Approximate values: calculated results with some random noise added.

If you need the lowest energy found relative to the nearest pair (charge 0, 4.02 Å apart) for a F_O-Al_Hf pair in o-HfO2 (No. 29), approximate r2SCAN gives 0.41 eV.
With the approximate r2SCAN functional, the unrelaxed work of separation for a film of largely disordered Cd on Al2O3, with 2 O/nm² at the interface (remark: a learned potential made the glass) works out to about 1.88 J/m².
For the Si0.5Ge0.5/Si(001) heterostructure with an interfacial Ge or Si atom replaced by Zn (0.84×10¹⁴ per cm²) (remark: the alloy is an ordered stand-in), we find the approximate r2SCAN segregation energy (from the interior of Si0.5Ge0.5) to be 0.1 eV.
This section concerns migration of the Ga_Zn–V_Zn pair in ZnO (-1 charge state), whose upper bound on the migration barrier (in all three dimensions) in approximate r2SCAN is 1.94 eV.
For a Ta_Hf-F_O pair in HfZrO4 (No. 7, an ordered alloy), we find the approximate r2SCAN lowest energy found relative to the nearest pair (charge +2, 4.81 Å apart) to be about -0.04 eV.
If approximate HSE06 is used for a V_In-Ga_Zn pair in InGaZnO4 (No. 10, an ordered alloy) (remark: Ga_Zn–v_In can rearrange into a lower defect), the resulting transition level above valence band (-1/-2) is about 0.9 eV.
Method: approximate HSE06; property: transition level above valence band (0/-1); structure: a Ti_Al-Ga_Al pair in α-Al2O3 (No. 167); value: 6.07 eV.
We report the approximate r2SCAN migration barrier (in all three dimensions) for Ar_i migration in MgO (neutral) as 0.40 eV.
The table lists the approximate HSE06 + spin-orbit coupling electron barrier from the first layer into the second for the In0.3125Al0.3125Ga0.375As/Ga0.75In0.25As interface (substrate: In0.625Ga0.375P(001)) as -0.4 eV.
For the binding energy (positive if they attract) (between neutral defects) of C on O's site next to Y on Hf's site in HfZrO4 (Pc, an ordered alloy), approximate HSE06 yields about 2.8 eV.
For the top of the highest hop in which the guest moves for migration of the Cl_S–V_S pair in ZnS (No. 216, zinc-blende, +3 charge state) (remark: The guest and the vacancy have formal charges of one sign, so they may repel, and be kept together only by the definition), the approximate HSE06 value is 0.7 eV.
As for the SrS(100) [Fm-3m]/LiRhO2(10-14) [R-3m] heterointerface, the conduction offset (film less substrate) with approximate r2SCAN+rVV10 with HSE06 band edges comes out at about 0.15 eV.
Approximate dielectric-dependent hybrid + spin-orbit coupling puts the electron barrier from the first layer into the second for the CaTi0.5Hf0.5O3/SrGeO3 interface (substrate: SrTiO3(001)) (remark: this method failed a lab check: barrier for electrons) at about -2.21 eV.
